According to ML-HSE06 hybrid DFT, Sc11InLa12N24 (space group Pm) has a formation energy per atom of -1.54 eV atom⁻¹. According to an ML model of a learned potential, amorphous Ga4Ge12Se72Si12 has a density (d) of 3.66 g/cm3. At the ML model of the study of adsorption in HSE06+D4 (starting from r2SCAN's structures) level, the (001) face of RbCoF4 (space group P4/mmm) shows an E_ads of CO (HSE06+D4) of -0.19 eV. According to ML-r2SCAN+rVV10 and HSE06, KCuUS3 (space group Cmcm) has a low-frequency dielectric constant of 11.2.